Surrogate-model predictions

Q: What does surrogate r2SCAN+rVV10 give for Fm-3m Ag(100) on P42/mnm TaO2(100)?
A: The work of separation W_sep is 0.7 J m⁻².

Q: What does surrogate r2SCAN+rVV10 give for a cubic MgAu(110)/cubic TiW(100) [bcc (100)] stack?
A: The work of separation W_sep is 2.7 J m⁻².

Q: What does surrogate r2SCAN+rVV10 give for a rhombohedral RbPrSe₂(0001)/trigonal SrZn₂As₂(0001) stack?
A: The work of separation W_sep is 0.5 J m⁻².

Q: What does surrogate r2SCAN+rVV10 give for Fm-3m BaF2(111) on R3m GeTe(11-20)?
A: The work of separation W_sep is 0.2 J m⁻².

Q: What does surrogate r2SCAN+rVV10 give for a tetragonal Nb₅Si₃(110)/cubic RbI(110) stack (remark: this method failed a lab check: work of separation)?
A: The work of separation W_sep is 1 J m⁻².

Task: estimate the surrogate r2SCAN+rVV10 result for a marcasite-type NiSb₂(101)/α-Al(100) stack.
Answer: work of separation W_sep 1.5 J m⁻²

Q: What does surrogate r2SCAN+rVV10 give for an orthorhombic Sr₂Si(001)/rhombohedral MnTiO₃(011̄2) stack?
A: The work of separation W_sep is 1.3 J m⁻².

Task: estimate the surrogate r2SCAN+rVV10 result for a tetragonal HfSiS(001)/C49 ZrSi₂(010) stack.
Answer: work of separation W_sep 2.4 J m⁻²

Task: estimate the surrogate r2SCAN+rVV10 result for Fm-3m ScS(100) on R-3m KYS2(10-14) (remark: this method failed a lab check: work of separation).
Answer: work of separation W_sep 0.5 J m⁻²

Q: What does surrogate r2SCAN+rVV10 give for a fcc Rh(100)/cubic V₃Ge(110) stack?
A: The work of separation W_sep is 6.4 J m⁻².

Task: estimate the surrogate r2SCAN+rVV10 result for Fm-3m TaC(100) on I4/mmm In(001).
Answer: work of separation W_sep 1.1 J m⁻²

Q: What does surrogate r2SCAN+rVV10 give for Mg(0001)/WO₂(100) (remark: this method has passed no lab check, and failed one on pairs that react)?
A: The work of separation W_sep is 1.5 J m⁻².

Q: What does surrogate r2SCAN+rVV10 give for I4/mmm NbPd3(001) on P6222 NbGe2(10-11)?
A: The work of separation W_sep is 3.6 J m⁻².

Q: What does surrogate r2SCAN+rVV10 give for a hexagonal NbSe₂(0001)/rhombohedral CsGeI₃(112̄0) stack (remark: this method failed a lab check: work of separation)?
A: The work of separation W_sep is 0.2 J m⁻².

Task: estimate the surrogate r2SCAN+rVV10 result for a tetragonal Ba₂Nb₅O₉(001)/rhombohedral PdCoO₂(011̄2) stack.
Answer: work of separation W_sep 1.8 J m⁻²

Task: estimate the surrogate r2SCAN+rVV10 result for a tetragonal ZrO₂(100)/tetragonal CdZnTe₂(112) [zincblende (110)] stack.
Answer: work of separation W_sep 0.7 J m⁻²

Task: estimate the surrogate r2SCAN+rVV10 result for a β-TeO₃(0001)/rhombohedral NaNO₃(0001) stack.
Answer: work of separation W_sep 0.6 J m⁻²

Task: estimate the surrogate r2SCAN+rVV10 result for Fm-3m ScSb(100) on F-43m GaSb(100) (remark: this method failed a lab check: work of separation).
Answer: work of separation W_sep 1.3 J m⁻²

Task: estimate the surrogate r2SCAN+rVV10 result for a tetragonal NbPd₃(001)/perovskite YScO₃(001) stack (remark: this method failed a lab check: work of separation).
Answer: work of separation W_sep 2.4 J m⁻²

Q: What does surrogate r2SCAN+rVV10 give for a cubic HfN(100)/orthorhombic CaSO₄(010) stack (remark: this method failed a lab check: work of separation)?
A: The work of separation W_sep is 1.2 J m⁻².

Task: estimate the surrogate r2SCAN+rVV10 result for a cubic HfN(100)/cubic ZrO₂(111) stack (remark: this method failed a lab check: work of separation).
Answer: work of separation W_sep 2 J m⁻²

Q: What does surrogate r2SCAN+rVV10 give for a NaCl-type HoS(100)/C15 YRh₂(100) stack?
A: The work of separation W_sep is 2.2 J m⁻².

Task: estimate the surrogate r2SCAN+rVV10 result for a hexagonal TaSi₂(0001)/tetragonal TiAl(101) stack.
Answer: work of separation W_sep 4.5 J m⁻²

Q: What does surrogate r2SCAN+rVV10 give for a cubic ZnSe(110)/rhombohedral NaLuS₂(101̄4) stack?
A: The work of separation W_sep is 0.5 J m⁻².